Estimates from a network trained on simulations.

crystal  symmetry  case  functional  remark  result
Cr3Sb(VO4)4  Pm  -  ML-HSE  -  predicted band-gap energy 1.78 eV
Ag3AsO4  P-43n  -  ML-r2SCAN and HSE06  -  electronic contribution to the dielectric constant 4.11
amorphous La1O0.91N0.39 on SiGe  -  -  ML-r2SCAN with hybrid band edges  a learned potential made the glass; this method failed a lab check  electron injection barrier 0.97 eV
WPd3  R-3m  -  ML-r²SCAN  -  plasma energy 6.55 eV
amorphous Si75Ge25 oxynitride with 14% N  -  -  ML-r²SCAN  a learned potential made the glass  static relative permittivity 4.91
Y3N  I4/mmm  -  ML-r²SCAN  -  rigidity modulus 40.1 GPa
WB2 on Si(001)  -  -  ML-r2SCAN with HSE06 band edges  this method failed a lab check  Schottky barrier to the conduction band 0.53 eV
(110)-oriented Na2BeSnS4 surface  I-4  -  ML-r²SCAN  -  IP 5.93 eV
C3H7MgS  P212121  -  ML-r2SCAN+rVV10  -  predicted band-gap energy 4.59 eV
(11-21)-oriented Li6Sb2As surface  P-62m  -  ML-RPBE  -  hydrogen adsorption energy calculated with the RPBE functional -0.06 eV
CoSi2(110)/monolayer PdSe2 contact  -  -  ML-r2SCAN+rVV10  -  W_ad (unrelaxed) 2.53 J m-2
Ge4Mo3N9  P63/mmc  -  ML-r²SCAN  -  B_0 114 GPa
BiMgVO5  P21/c  interstitial hydrogen (H_{i})  ML-HSE  further charges may be stable  E(+/0) - E_VBM 2.86 eV
Mg2Pd3  P4/mmm  (103) surface  ML-RPBE  -  RPBE E_ad(OH) -0.62 eV
antifluorite Na2Te  -  -  ML-HSE  -  predicted band-gap energy 2.89 eV
In0.375Ga0.625As0.8125Sb0.1875/In0.875Ga0.125As0.625P0.375 on InP(001)  -  -  ML-HSE06 with spin–orbit coupling  this method failed a lab check  hole barrier from In0.375Ga0.625As0.8125Sb0.1875 into In0.875Ga0.125As0.625P0.375 0.30 eV
BL ZrCl2  -  -  ML-r2SCAN+rVV10  this method failed a lab check  ideal work of separation 0.251 J m-2
amorphous Al52Si37Ta11 oxide  -  -  an ML model of a learned potential  -  ρ_mass 3.18 g/cc
C17H20O2  P4/mnc  -  ML-HSE  -  predicted band-gap energy 4.47 eV
FeVF5·2H2O  Imma  -  ML-r2SCAN+U and HSE06  -  electronic contribution to the dielectric constant 2.21
monoclinic SrBi2O4(100)/tetragonal WO3(001) heterointerface  -  -  ML-r2SCAN+rVV10 with HSE06 band edges  -  hole barrier from SrBi2O4 into WO3 1.58 eV
HoLaTe4  Ia-3  -  ML-r²SCAN  -  B_0 46.4 GPa
MgS0.9375Te0.0625/HgS heterojunction, strained to GaAs (001)  -  -  ML-HSE06 with spin–orbit coupling  this method failed a lab check  hole barrier from MgS0.9375Te0.0625 into HgS -0.81 eV
amorphous 67.6La2O3·22.9P2O5·9.5MgO  -  -  ML-r2SCAN+rVV10  a learned potential made the glass  mass density ρ_m 5.50 g/cc